{"compound": "Ru3Ca/HfO2 interface", "method": "ML-r2SCAN", "remark": "a learned potential made the glass", "unrelaxed interfacial separation energy per unit area [J/m²]": 2.6}
{"compound": "β-Al0.25In0.5Ga1.25O3/β-Ga2O3 heterostructure, (010) orientation, at the in-plane lattice constant of β-Al0.25In0.25Ga1.5O3", "method": "an ML model of a dielectric-dependent hybrid with spin–orbit coupling", "remark": "this method failed a lab check", "VBO (β-Al0.25In0.5Ga1.25O3 relative to β-Ga2O3) [eV]": 0.1}